Rough figures, taken from calculations and perturbed at random.

The conduction band offset Ec(GaP) − Ec(Si) for the interface of GaP on Si(001), according to approximate HSE06, is 0.41 eV.
We report the approximate r2SCAN conduction band offset Ec(Si0.5Ge0.5) − Ec(Si) for the heterojunction formed by Si0.5Ge0.5 on (110)-oriented Si (remark: the alloy is an ordered stand-in) as about -0.01 eV.
Next is the InAs/GaSb(001) heterojunction, where approximate HSE06 puts the conduction band offset Ec(InAs) − Ec(GaSb) at -0.85 eV.
Our approximate r2SCAN estimate of the conduction band offset Ec(AlAs) − Ec(GaAs) for the AlAs/GaAs(001) heterojunction is about 0.3 eV.
Note that the approximate r2SCAN conduction band offset Ec(AlN) − Ec(GaN) for the AlN/GaN(0001) heterojunction is about 1.45 eV.
In this work, the conduction band offset Ec(Al0.5Ga0.5As) − Ec(GaAs) for the Al0.5Ga0.5As/GaAs(001) heterojunction at the approximate HSE06 level is 0.13 eV.
Using approximate r2SCAN, we find that the conduction band offset Ec(In0.5Al0.5P) − Ec(In0.5Ga0.5P) for the In0.5Al0.5P/In0.5Ga0.5P(001) heterojunction is about 0.3 eV.
Evaluating the conduction band offset Ec(Ge) − Ec(Si) for the interface of Ge on Si(110) with approximate HSE06 gives about 0.0 eV.
The approximate r2SCAN result for the conduction band offset Ec(Si0.75Ge0.25) − Ec(Si) of the interface of Si0.75Ge0.25 on Si(001) (remark: the alloy is an ordered stand-in) is -0.03 eV.
In approximate r2SCAN, the conduction band offset Ec(In0.25Ga0.75N) − Ec(GaN) associated with the In0.25Ga0.75N/GaN(0001) heterojunction is -0.6 eV.
The value we adopt for the approximate HSE06 conduction band offset Ec(Si0.5Ge0.5) − Ec(Si) of the interface of Si0.5Ge0.5 on Si(001) (remark: the alloy is an ordered stand-in) is about 0.15 eV.
Our approximate r2SCAN estimate of the conduction band offset Ec(GaAs) − Ec(Ge) for the interface of GaAs on Ge(110) is -0.07 eV.
For a system consisting of the AlAs/GaAs(001) heterojunction, the approximate r2SCAN conduction band offset Ec(AlAs) − Ec(GaAs) is 0.33 eV.
The conduction band offset Ec(Si) − Ec(Si0.75Ge0.25) for the interface of Si on Si0.75Ge0.25(001) (remark: the alloy is an ordered stand-in), according to approximate HSE06, is 0.15 eV.
